According to ML-DFT-r2SCAN, Rb2BeI4 (space group #11) (remark: without LO-TO splitting) has a highest zone-center phonon frequency of 424 cm⁻¹.
At the ML-r2SCAN+rVV10 level, a film of Ba2ZnBi2(010) [Ibam] on PbSe(100) [Fm-3m] (remark: this method failed a lab check) shows a work of separation of 0.65 J/m².
At the ML-DFT-r2SCAN level, a VP contact to SiGe(110) shows an interface energy of 1.60 J/m².
According to ML-DFT-r2SCAN, In8Ga7SiNi64 (space group #123) has a shear modulus of 86 GPa.